# Predictions of a model fitted to DFT for materials that may not exist (not calculations)

largely disordered Al3Hf on amorphous HfSiO4 with 2 O/nm² between them by ML-r2SCAN (remark: a learned potential made the glass) => unrelaxed work of adhesion 1.8 J/m2
Zr₃Cr/HfSiO₄ stack by ML-r2SCAN (remark: a learned potential made the glass) => unrelaxed work of adhesion 2.8 J/m2
IrSi₃/SiO₂ stack by ML-r2SCAN (remark: a learned potential made the glass) => unrelaxed work of adhesion 0.7 J/m2
crystalline Ti₃HfN₄/HfO₂ stack by ML-r2SCAN (remark: a learned potential made the glass) => unrelaxed work of adhesion 2.0 J/m2
crystalline W₃HfN₄/Al₂O₃ stack by ML-r2SCAN (remark: a learned potential made the glass) => unrelaxed work of adhesion 1.3 J/m2
largely disordered Zn₃Zr/HfSiO₄ stack by ML-r2SCAN (remark: a learned potential made the glass) => unrelaxed work of adhesion 1.7 J/m2
crystalline IrMo/SiO₂ stack by ML-r2SCAN (remark: a learned potential made the glass) => unrelaxed work of adhesion 1.5 J/m2
Pt₃Nb/Al₂O₃ stack by ML-r2SCAN (remark: a learned potential made the glass) => unrelaxed work of adhesion 1.7 J/m2
crystalline CuRh/ZrO₂ stack by ML-r2SCAN (remark: a learned potential made the glass) => unrelaxed work of adhesion 1.3 J/m2
crystalline Ni₃Tc/HfO₂ stack, interfacial oxygen 2 nm⁻² by ML-r2SCAN (remark: a learned potential made the glass) => unrelaxed work of adhesion 2.2 J/m2
Rh3Mo on amorphous SiO2 by ML-r2SCAN (remark: a learned potential made the glass) => unrelaxed work of adhesion 0.7 J/m2
Re₃W/Al₂O₃ stack by ML-r2SCAN (remark: a learned potential made the glass) => unrelaxed work of adhesion 2.4 J/m2
crystalline Al₃V/Al₂O₃ stack by ML-r2SCAN (remark: a learned potential made the glass) => unrelaxed work of adhesion 1.5 J/m2
crystalline Pt₃TiN₄/Al₂O₃ stack by ML-r2SCAN (remark: a learned potential made the glass) => unrelaxed work of adhesion 1.6 J/m2
Cd3Be on amorphous ZrO2 by ML-r2SCAN (remark: a learned potential made the glass) => unrelaxed work of adhesion 1.4 J/m2
crystalline W₃PtC₄/Al₂O₃ stack by ML-r2SCAN (remark: a learned potential made the glass) => unrelaxed work of adhesion 1.2 J/m2